Approximate values: calculated results with some random noise added.

The approximate r²SCAN data give the unrelaxed work of separation for the interface between V and SiO2 (remark: a learned potential made the glass) as 3.3 J/m².
If you need the electron barrier from the first layer into the second for GaP0.375As0.625/AlP on Al0.1875Ga0.8125P(001), approximate HSE06 + SOC gives -0.69 eV.
At the approximate HSE06 level, the binding energy (positive if they attract) (between neutral defects) for a H_i-Bi_Si pair in Si is about 1.4 eV.
This section concerns Cl on C's site next to interstitial N in 4H-SiC (P63mc) (remark: Cl_C–N_i(+2) is lower with its parts further apart), whose transition level above valence band (+2/0) in approximate r²SCAN is 1.52 eV.
The predicted binding energy (positive if they attract) (S_O(0) + v_O(+2) → S_O–v_O(+2)) for S on O's site next to a vacancy of O in beta-Ga2O3 (C2/m), using approximate HSE06, is 0.62 eV.
Method: approximate r²SCAN; property: partition energy (inside In0.5Ga0.5P less inside GaAs); structure: boron sitting on gallium or indium sites where the In0.5Ga0.5P layer meets the underlying GaAs(001) (1.56×10¹⁴ atoms/cm²); value: -0.01 eV.
Applied to a Ta_Hf-C_O pair in monoclinic HfO2 (No. 14) (remark: C_O–Ta_Hf(+7) may not be converged; the host may rearrange around C_O(+6); C_O(+6) may not be converged), approximate HSE06 gives the binding energy (positive if they attract) (Fermi level at the host's own trapped hole's level) as about -2.12 eV.
The approximate HSE06 prediction for the migration barrier (in all three dimensions) of diffusion of interstitial gold in 3C-SiC (charge state +1) is 2.0 eV.
Next is vacancy-assisted diffusion of substitutional magnesium on yttrium sites in rhombohedral YOF (charge state -4) (remark: 1 of the search's elastic bands or relaxations gave no result, which could hide a lower path; The guest and the vacancy have formal charges of one sign, so they may repel, and be kept together only by the definition), where approximate HSE06 puts the top of the highest hop in which the guest moves at 2.25 eV.
Applied to diffusion of interstitial beryllium in tetragonal SrTiO3 (charge state +2), approximate r²SCAN gives the migration barrier (in all three dimensions) as about 1.66 eV.
When a V_P-C_P pair in InP is treated with approximate HSE06, the metastable transition level below conduction band (+1/0) is 1.10 eV.
What does approximate r²SCAN give for the upper bound on the migration barrier (in all three dimensions) of diffusion of interstitial lanthanum in ordered crystalline InGaZnO4 (charge state +3) (remark: In r2SCAN another form that isn't compact lies up to 0.5 eV below the one that the barrier counts from)? about 2.24 eV.
For a-Ti0.50Si0.50/Si interface model 26 with B_Si in plane 5 (site 1, 4 Si in the first shell), we find the approximate r²SCAN (VASP, relaxed, k points: 4) shift of the electron barrier to be about 0.80 eV.
In approximate r²SCAN, the upper bound on the migration barrier (in all three dimensions) associated with diffusion of interstitial tantalum in GaN (charge state +2, unpaired electrons: 1) is 1.09 eV.
For Ar migration by the interstitial mechanism in BeO (P63mc, wurtzite, charge 0), the migration barrier (in all three dimensions) expected from approximate r²SCAN is 1.03 eV.
